- Al2InGaBi4O12 (P21/c), interstitial Li: an ML model of the study of a defect (r²SCAN, against HSE06's band edges) (remark: further charges may be stable) formation energy of the defect with the Fermi level at mid-gap, under growth conditions that favour it 1.73 eV
- cubic Ge1 Ru1 (P2_13), point defect Si_Ge, at the allowed chemical potentials that minimize its formation energy: ML-r²SCAN with HSE06 band edges (remark: further charges may be stable) formation energy ΔEf with the Fermi level at the center of the bandgap 0.05 eV
- monoclinic RbOH·3H2O (P2_1/c), point defect Rb_i, at the allowed chemical potentials that minimize its formation energy: ML-r²SCAN+rVV10 with HSE06 band edges (remark: further charges may be stable) formation energy ΔEf with the Fermi level at the center of the bandgap 1.02 eV
- tetragonal Ge1 Mg2 P4 Sn1 (I-4), point defect As_P: an ML model of the study of a defect (r²SCAN, against HSE06's band edges) (remark: further charges may be stable) formation energy of the defect with the Fermi level at mid-gap, under growth conditions that favour it 0.31 eV